{"formula": "rhombohedral Al3IrV2", "sg": "R-3m", "xc": "ML-r2SCAN", "resistivity ρ at 300 K [micro-ohm cm]": 46.0}